Formula, Symmetry, Case, Method, Remark, Result
HfMnAs, Pnma, -, ML-r2SCAN, -, predicted band gap 0.00 eV
Ag3PSe4, "Pmn21, No. 31", As_Se, ML-r²SCAN with HSE06 band edges, further charges may be stable, trap level Et − Ev (0/-) 0.63 eV
Sn on a 4H-SiC (0001) substrate, -, -, ML-r²SCAN with HSE06 band edges, this method failed a lab check, Schottky barrier to the conduction band 1.23 eV
Ti3Si on amorphous ZrO2 with 2 O/nm² between them, -, -, ML-r2SCAN, a learned potential made the glass, work per unit area to separate the interface without relaxation 4.18 J/m^2
InAs (110) (F-43m) deposited on FeP2 (010) (Pnnm), -, -, ML-r²SCAN+rVV10 with HSE06 band edges, -, VBM of InAs relative to FeP2 0.58 eV
W2O3I4, "C2/m, No. 12", (22-1)-oriented surface, ML-PBEsol, -, E_surf 0.12 J/m^2
Au (111)/ThO2 (111) stack, -, -, ML-r²SCAN+rVV10, this method failed a lab check, work of separation 0.76 J/m^2
Cs4NaLiAl2F12, "R-3m, No. 166", "neutral V_Na, Na-rich", ML-r²SCAN+U, -, ΔEf 7.58 eV